ML estimates for known or invented materials (not simulated directly):

Pnma SnS(100) on R-3 ZnGeO3(0001) was studied in ML-r²SCAN+rVV10, where its interface dipole equals -0.4 eV.
wolframite InNbO4 (110) on a tetragonal CuAlS2 (110) substrate, fit 2 was studied in ML-r²SCAN+rVV10, where its interface dipole equals -1.1 eV.
monoclinic Ta2O5 (100) on an orthorhombic LaFeO3 (001) substrate, fit 2 was studied in ML-r²SCAN+rVV10, where its interface dipole equals 1.8 eV.
Within ML-r²SCAN+rVV10, orthorhombic RuAs2 (001) on a cubic Cs2TeCl6 (100) substrate is found to have an interface dipole of 1.5 eV.
rosiaite-type PbSb2O6 (11-20) on a tetragonal HfO2 (101) substrate was studied in ML-r²SCAN+rVV10, where its interface dipole equals 0.0 eV.
Within ML-r²SCAN+rVV10, tetragonal ZnSnP2 (110) on an orthorhombic BaSiO3 (001) substrate is found to have an interface dipole of 2.3 eV.
Within ML-r²SCAN+rVV10, hexagonal LaGa2 (0001) on a cubic Si (110) substrate, fit 2 is found to have an interface dipole of -1.4 eV.
Within ML-r²SCAN+rVV10, P41212 TeO2(110) on R-3m GaGeTe(0001) is found to have an interface dipole of 0.1 eV.
orthorhombic Sb2Se3 (100) on a cubic AlAs (100) substrate, fit 2 was studied in ML-r²SCAN+rVV10, where its interface dipole equals -0.9 eV.
WC-type MoP (10-10) on a monazite NdPO4 (001) substrate was studied in ML-r²SCAN+rVV10, where its interface dipole equals 0.6 eV.
Within ML-r²SCAN+rVV10, trigonal GeO2 (10-10) on an α-B6O (0001) substrate is found to have an interface dipole of 0.8 eV.
Within ML-r²SCAN+rVV10, Pnma P2O5(100) on R-3m MgCN2(01-12) is found to have an interface dipole of -0.3 eV.
Within ML-r²SCAN+rVV10, orthorhombic Ag2BaSnS4 (001) on an orthorhombic Ca2Si (100) substrate is found to have an interface dipole of 1.9 eV.
Within ML-r²SCAN+rVV10, PbFCl-type BaHCl (001) on a zinc-blende AlSb (110) substrate is found to have an interface dipole of -0.7 eV.
Fm-3m ZrN(100) on Cmme Pb2OClF(010) was studied in ML-r²SCAN+rVV10, where its interface dipole equals -1.8 eV.
Within ML-r²SCAN+rVV10, Fm-3m Ag(111) on P-4m2 HgCdTe2(100) [zincblende (110)] is found to have an interface dipole of 0.1 eV.